{"compound": "Ba2Mg18In3Sn8", "space_group": "C2/m", "method": "ML-r²SCAN", "stiffness coefficient c12 [GPa]": 26}
{"compound": "MgFeRu4Ga2", "space_group": "P4/mmm", "method": "ML-r²SCAN", "stiffness coefficient c12 [GPa]": 98}
{"compound": "Al2Ir3Y", "space_group": "P312, No. 149", "method": "ML-r²SCAN", "stiffness coefficient c12 [GPa]": 128}
{"compound": "C12H12O4CuN2", "space_group": "P-1, No. 2", "method": "ML-r2SCAN+rVV10", "stiffness coefficient c12 [GPa]": 13}
{"compound": "Zr4C3Sb", "space_group": "P6_3/mmc, No. 194", "method": "ML-r²SCAN", "stiffness coefficient c12 [GPa]": 109}
{"compound": "Sc2SbPt4B3", "space_group": "P-4m2, No. 115", "method": "ML-r²SCAN", "stiffness coefficient c12 [GPa]": 142}
{"compound": "SrCaAu2Sb2", "space_group": "P-3m1", "method": "ML-r²SCAN", "stiffness coefficient c12 [GPa]": 68}
{"compound": "Pd7Zr", "space_group": "I4/mmm, No. 139", "method": "ML-r²SCAN", "stiffness coefficient c12 [GPa]": 152}
{"compound": "Cu5Ni3", "space_group": "P4/mmm, No. 123", "method": "ML-r²SCAN", "stiffness coefficient c12 [GPa]": 111}
{"compound": "MnAs2S4", "space_group": "P-1, No. 2", "method": "ML-r²SCAN", "stiffness coefficient c12 [GPa]": 17}
{"compound": "N3O7F", "space_group": "Cm, No. 8", "method": "ML-r²SCAN", "stiffness coefficient c12 [GPa]": 10}
{"compound": "Ta3V", "space_group": "P6_3/mmc, No. 194", "method": "ML-r²SCAN", "stiffness coefficient c12 [GPa]": 148}
{"compound": "Pb2Pd3Se2", "space_group": "R-3m, No. 166", "method": "ML-r²SCAN", "stiffness coefficient c12 [GPa]": 53}
{"compound": "In2Sc2S", "space_group": "R-3m, No. 166", "method": "ML-r²SCAN", "stiffness coefficient c12 [GPa]": 45}
{"compound": "AlBiCu2Pt2W2", "space_group": "P-4m2, No. 115", "method": "ML-r²SCAN", "stiffness coefficient c12 [GPa]": 115}
{"compound": "K2PdAs", "space_group": "Cmcm", "method": "ML-r2SCAN+rVV10", "stiffness coefficient c12 [GPa]": 16}